Predictions of a model fitted to DFT for real and hypothetical materials (not first-principles results):

With ML-HSE06 + SOC, we obtain for GaAs0.625P0.375/Ta on GaP(001) (remark: this method failed a lab check) an electron barrier from the first layer into the second of -0.4 eV.
With ML-HSE06 + SOC, we obtain for ZnSe0.9375Te0.0625/In0.1875Al0.8125As0.6875Sb0.3125 on GaAs(001) (remark: this method failed a lab check) an electron barrier from the first layer into the second of 0.1 eV.
With ML-HSE06 + SOC, we obtain for InP/AlAs on InP(001) (remark: this method failed a lab check) an electron barrier from the first layer into the second of 0.3 eV.
Calculations on the interface of Si₀.₅Ge₀.₅ with Si₀.₄₃₇₅Ge₀.₄₃₇₅Sn₀.₁₂₅ on a (001) GaAs substrate with ML-HSE06 + SOC (remark: this method failed a lab check) yield an electron barrier from the first layer into the second of 0.2 eV.
With ML-HSE06 + SOC, we obtain for In0.9375Al0.0625As0.875Sb0.125/InAs0.8125P0.1875 on GaSb(001) (remark: this method failed a lab check) an electron barrier from the first layer into the second of 0.0 eV.
Calculations on the interface of Al₀.₃₁₂₅Ga₀.₆₈₇₅Sb with AlAs₀.₉₃₇₅Sb₀.₀₆₂₅ on a (001) InP substrate with ML-HSE06 + SOC (remark: this method failed a lab check) yield an electron barrier from the first layer into the second of -0.3 eV.
With ML-HSE06 + SOC, we obtain for the interface of In₀.₉₃₇₅Ga₀.₀₆₂₅As with CdSe on a (001) InAs₀.₃₇₅P₀.₆₂₅ substrate (remark: this method failed a lab check) an electron barrier from the first layer into the second of 0.2 eV.
With ML-HSE06 + SOC, we obtain for In0.625Al0.375As/AlAs0.5625P0.4375 on GaAs(001) (remark: this method failed a lab check) an electron barrier from the first layer into the second of 0.0 eV.
With ML-HSE06 + SOC, we obtain for In0.4375Ga0.5625Sb/GaAs0.9375Sb0.0625 on In0.375Al0.625Sb(001) (remark: this method failed a lab check) an electron barrier from the first layer into the second of -0.7 eV.
Calculations on the interface of Zn₀.₃₇₅Cd₀.₆₂₅Se with GaAs on a (001) GaAs substrate with ML-HSE06 + SOC (remark: this method failed a lab check) yield an electron barrier from the first layer into the second of 0.4 eV.
With ML-HSE06 + SOC, we obtain for the interface of InAs with In₀.₅Al₀.₅Sb on a (001) GaSb substrate (remark: this method failed a lab check) an electron barrier from the first layer into the second of 1.3 eV.
With ML-HSE06 + SOC, we obtain for the interface of In₀.₁₂₅Al₀.₁₂₅Ga₀.₇₅As₀.₃₇₅Sb₀.₆₂₅ with AlAs₀.₀₆₂₅P₀.₉₃₇₅ on a (001) InP substrate (remark: this method failed a lab check) an electron barrier from the first layer into the second of -0.4 eV.
With ML-HSE06 + SOC, we obtain for the interface of GaAs₀.₄₃₇₅Sb₀.₅₆₂₅ with Al₀.₅₆₂₅Ga₀.₄₃₇₅As₀.₇₅P₀.₂₅ on a (001) In₀.₈₁₂₅Al₀.₁₈₇₅As substrate (remark: this method failed a lab check) an electron barrier from the first layer into the second of 0.1 eV.
With ML-HSE06 + SOC, we obtain for Zn0.25Mg0.75S/MgS on Zn0.9375Cd0.0625S(001) (remark: this method failed a lab check) an electron barrier from the first layer into the second of 0.1 eV.
With ML-HSE06 + SOC, we obtain for Al0.3125Ga0.6875As0.3125P0.6875/In0.4375Ga0.5625Sb on GaAs(001) (remark: this method failed a lab check) an electron barrier from the first layer into the second of -0.2 eV.
Calculations on the interface of Si₀.₂₈₁₂₅Ge₀.₇₁₈₇₅ with Ge on a (110) Si₀.₅Ge₀.₅ substrate with ML-HSE06 + SOC (remark: this method failed a lab check) yield an electron barrier from the first layer into the second of 0.0 eV.